Crystal & Space group & System & Theory & Remark & Result \\
\hline
HfS$_2$ monolayer contacted by Sb(01$\bar{1}$2) & - & - & ML-r²SCAN+rVV10 with HSE06 band edges & this method failed a lab check & electron barrier 0.25 eV \\
AlNb(AsO4)2(SO4) & Cc & - & ML-r2SCAN & - & electronic permittivity 3.09 \\
orthorhombic PtSi(011)/trigonal HfS$_2$(0001) interface & - & - & ML-r²SCAN+rVV10 with HSE06 band edges & this method failed a lab check & electron barrier 0.24 eV \\
Mn & P4$_1$32 & dilute Y dopant & ML-r2SCAN & - & heat of solution from its element 0.99 eV \\
Re(0001) on top of HfSi$_2$(111) (C49 structure) & - & - & ML-r²SCAN+rVV10 & this method failed a lab check & work of separation 3.97 J/m² \\
LiZnCr(PO$_4$)$_2$ & P3 & - & ML-r²SCAN+rVV10 & - & shear modulus 57 GPa \\
Ca$_8$Ti$_9$Hg$_4$O$_{30}$ & R3c & - & ML-r²SCAN+U & - & hole mass 3.7 m_e \\
Te solute in Cu at 500 K & - & - & ML-r2SCAN & - & free energy of segregation to grain boundaries -0.96 eV \\
cubic LiCl(100)/tetragonal SnO(001) & - & - & ML-r²SCAN+rVV10 & this method failed a lab check & work of separation 0.20 J/m² \\
Li solute in Co at 700 K & - & - & ML-r2SCAN & - & free energy of segregation to grain boundaries -0.23 eV \\
ZnBC & P-6m2 & (0001) surface & ML-r2SCAN & - & work function 4.21 eV \\
Pb$_2$VO(AsO$_4$)$_2$ & P2$_1$/c & - & ML-r²SCAN+U & - & bulk modulus 60 GPa \\
Nb$_3$Cr$_{14}$Ge$_5$Mo$_2$C & P4/mmm & - & ML-r2SCAN & - & estimated band gap 0.00 eV \\
trigonal B$_2$O$_3$(10$\bar{1}$1)/cubic RbBr(100) & - & - & ML-r²SCAN+rVV10 & this method failed a lab check & work of separation 0.29 J/m² \\
TiSi$_2$(111) (Fddd)/AlSe$_2$(100) (Ibam) interface & - & - & ML-r²SCAN+rVV10 with HSE06 band edges & this method failed a lab check & electron barrier 0.70 eV \\
GaN with a Si$_{0.9}$Be$_{0.1}$S$_{1.9}$ overlayer & - & - & ML-r²SCAN with hybrid band edges & a learned potential made the glass; this method failed a lab check & electron barrier 2.38 eV \\